formula	symmetry	method	result
Sr₃Zn₂Pt₂	C2/m	ML-DFT-r2SCAN	small-sphere absorption in water over the 700–1350 nm range 7.4 μm²/μm³
Y5Hf2C7	P1	ML-DFT-r2SCAN	electronic density of states at the Fermi level N(EF) 0.30 per eV per atom
ordered Sc₂Al₀.₄Ga₀.₆	C2/m	ML-DFT-r2SCAN	free-carrier plasma energy without interband screening 1.5 eV
MgCrAu₁₄	P4/mmm	ML-DFT-r2SCAN	electronic density of states at the Fermi level N(EF) 0.30 per eV per atom
Pr₃YGeI₃F₁₃	P2₁/m	ML-DFT-r2SCAN	atomic volume 18 Å^3/atom
Ca₃BiN (100) grown on BaSi₂O₅ (100)	-	ML-r2SCAN+rVV10 with HSE06 band edges	Ec(Ca₃BiN) - Ec(BaSi₂O₅) -0.1 eV
Cs2Cu2HfTe4	C222	ML-DFT-HSE06	estimated band-gap energy (incl. SOC) 1.9 eV
Rb₂CaCeS₄	P2/m	ML-r2SCAN+rVV10 shifted to the HSE06 gap	ideal solar cell efficiency for a 0.5 μm thick absorber with direct absorption only 10 %